Surrogate-model predictions for possibly hypothetical materials (not first-principles results)

When the (210) surface of SrSeO4 (Pnma) (from the bulk band edges) is calculated with ML-HSE, the ionization energy is 9.26 eV.

When the MnSrBi₂O₆ (010) surface (P2₁/c) (from the bulk band edges) is calculated with ML-HSE, the ionization energy is 5.92 eV.

When the (011) surface of Ag2In2B2P4O16(OH)2 (P-1) (from the bulk band edges) is calculated with ML-r²SCAN, the ionization energy is 7.22 eV.

We ran ML-r²SCAN on the (110) surface of DySO4N (C2/m) (from the bulk band edges) (remark: 4f levels left out) and found that its ionization energy is 7.67 eV.